| Compound | Space group | System | Functional | Remark | Ionization energy [eV] |
|---|---|---|---|---|---|
| Ba1 Fe2 O14 P4 | P1̄ | (1 0 0) slab, from the bulk band edges | ML-HSE06 | - | 9.39 |
| Ba1 O5 Sn1 Ti1 | C2/c | (0 0 1) slab, from the bulk band edges | ML-r2SCAN | - | 6.11 |
| Ge1 Se4 Sr2 | Fddd | (0 0 1) slab, from the bulk band edges | ML-HSE06 | - | 5.58 |
| Na1 O3 V1 | P2₁/m | (1 0 0) slab, from the bulk band edges | ML-r2SCAN | - | 6.51 |
| Fr2 H5 K3 | C2/m | (1 1 0) slab, from the bulk band edges | ML-HSE06 | - | 3.74 |
| Ca1 Fe14 Mn2 O24 | C2/m | (0 0 1) slab, from the bulk band edges | ML-HSE06 | - | 5.67 |
| P6 Se7 | P2₁/m | (1 0 2̄) slab, from the bulk band edges | ML-r2SCAN | - | 5.73 |
| B2 Mg3 O8 Ti1 | C2/m | (1 1 1̄) slab, from the bulk band edges | ML-r2SCAN | - | 6.92 |
| orthorhombic perovskite NdGaO₃ | - | (2 1 0) slab, from the bulk band edges | ML-r²SCAN+U | 4f levels left out | 7.02 |
| O4 P1 Sc1 | I4₁/amd | (1 1 0) slab, from the bulk band edges | ML-HSE06 | - | 9.37 |
| Ag3 P1 S4 | Pmn2₁ | (0 1 0) slab, from the bulk band edges | ML-HSE06 | - | 6.15 |
| C₇H₁₀N₂O₂ | P1̄ | (1 0 0) slab, from the bulk band edges | ML-r2SCAN | - | 5.47 |